These calculated values have been blurred a little, so none is exact

| Crystal | Space group | Case | Method | ε(0/−) − Ev [eV] |
|---|---|---|---|---|
| beta-Ga2O3 | C2/m | Be on Ga's site next to Be on Ga's site | approximate hybrid DFT (HSE06) | 0.68 |